Machine-learning estimates, not calculations

ML-predicted HSE06 predicts that the Ag_Si-Sn_Si pair in silicon (remark: shallow levels aren't counted) has a transition level for +1/0 relative to the VBM of 0.2 eV.
ML-estimated HSE06 predicts that the nearest-neighbour pair of substitutional C on the S site and Mg occupying one W site in bulk 2H-WS2 has a reaction energy gain for C_S(-1) + Mg_W(-2) → C_S–Mg_W(-3) of -0.38 eV.
surrogate HSE06 gives a C_B substitution paired with a La_B substitution in h-BN a binding energy (positive if they attract) (C_B(+1) + La_B(+1) → C_B–La_B(+2)) of 0.24 eV.
estimated r2SCAN gives W(C) diffusing via V(C) in the -1 charge state in 4H-SiC a long-range migration barrier of 3.97 eV.